{"compound": "HfNi14Sc", "space_group": "Fm-3m, no. 225", "method": "ML-r2SCAN", "plasma energy ħω_p [eV]": 3.23}
{"compound": "AlPd3Zn2", "space_group": "P4/mmm, no. 123", "method": "ML-r2SCAN", "plasma energy ħω_p [eV]": 7.22}